Machine-learning estimates for possibly hypothetical materials:

When SrTi₃Zn₅Te₃O₂₁ (P2₁) is calculated with ML-GW (G₀W₀@r²SCAN), the predicted band gap is 4.52 eV.
We ran ML-HSEsol on barium aluminum sulfide (Fd3̄m) and found that its predicted band gap is 3.23 eV.
We ran ML-HSEsol on CdPbTi₂S₆ (Pmn2₁) and found that its predicted band gap is 1.16 eV.
When Ba(Sn₃)₂ (P2₁/m) is calculated with ML-DD-r²SCANH with spin-orbit coupling, the predicted band gap is 0.35 eV.
When Ca₄La₃Y₉Bi₄Se₁₂ (P1) is calculated with ML-DFT-HSE06, the predicted band gap is 0.00 eV.
When Tb₄SmCr₃Te₃S₉ (Pnma) is calculated with ML-DFT-HSE06 (remark: 4f levels left out), the predicted band gap is 0.96 eV.
We ran ML-DFT-HSE06 on Rb2NaAsSe4 (I-42m) and found that its predicted band gap is 2.18 eV.
We ran ML-DD-r²SCANH with spin-orbit coupling on SrLu₂S₄ (Pnma) and found that its predicted band gap is 3.21 eV.
We ran ML-DFT-HSE06 on BaBe₂P₂ (Pnma) and found that its predicted band gap is 1.08 eV.
When LaGdBi₃₀O₁₆S₃₂ (Pm) is calculated with ML-DFT-HSE06, the predicted band gap is 1.82 eV.
We ran ML-DFT-HSE06 on Cs₁₃Y₉Zr₃In₂S₂₉ (P6₃mc) and found that its predicted band gap is 2.70 eV.
We ran ML-DFT-HSE06 on TlLuCr₂O₈ (P3̄m1) and found that its predicted band gap is 3.80 eV.
We ran ML-DFT-HSE06 on K₂Li₂Th₂Se₃S₃ (I4₁md) and found that its predicted band gap is 2.88 eV.
When KAgSn₂F₁₀·2H₂O (P1) is calculated with ML-DFT-HSE06, the predicted band gap is 4.19 eV.
When Ba2TiPd2S5 (P2/m) is calculated with ML-HSEsol, the predicted band gap is 0.00 eV.
When Mg₃As₄ (Fdd2) is calculated with ML-DD-RSH-CAM with spin-orbit coupling, the predicted band gap is 1.27 eV.
We ran ML-DFT-HSE06 on CsPbRe6F18 (P-31c) and found that its predicted band gap is 2.37 eV.
When HgBe₂O₃ (Cc) is calculated with ML-DFT-HSE06, the predicted band gap is 2.47 eV.
We ran ML-DFT-HSE06 on Sb2Te5As2Se5 (Pca21) and found that its predicted band gap is 0.95 eV.
We ran ML-DFT-HSE06 on Fr2Zn25H52 (C2/m) and found that its predicted band gap is 3.75 eV.
When LaDyO₂Cl₂ (Pnma) is calculated with ML-DFT-HSE06 (remark: 4f levels left out), the predicted band gap is 6.10 eV.
When Mg₂Ta₂O₇ (Cmcm) is calculated with ML-GW (G₀W₀@r²SCAN), the predicted band gap is 5.38 eV.
We ran ML-DFT-HSE06 on Zn₅Re₂N₈ (P4̄) and found that its predicted band gap is 2.14 eV.
When MgGe₇O₈ (Cm) is calculated with ML-DFT-HSE06, the predicted band gap is 2.58 eV.
When Rb₃LuAl₃Sb₂O₁₃ (P31m) is calculated with ML-DFT-HSE06, the predicted band gap is 0.72 eV.
We ran ML-GW (G₀W₀@r²SCAN) on Be₂Si₃Ni₂GeN₈ (Pc) and found that its predicted band gap is 2.40 eV.
When cadmium metatantalate (C2/m) is calculated with ML-DFT-HSE06, the predicted band gap is 5.16 eV.
We ran ML-DFT-HSE06 on CuGaTiSeS3 (P1) and found that its predicted band gap is 1.56 eV.
When Cd₃Ag₃SbCl₁₄ (Pna2₁) is calculated with ML-HSE06+D3, the predicted band gap is 1.45 eV.
We ran ML-HSE06+D3 on Cu₂ZnGeSe₂Li₂ (C2) and found that its predicted band gap is 1.02 eV.
When TaTlP₂O₉ (C2/c) is calculated with ML-DFT-HSE06, the predicted band gap is 3.67 eV.
When CdIr₂Se₄ (P3̄m1) is calculated with ML-GW (G₀W₀@r²SCAN), the predicted band gap is 0.69 eV.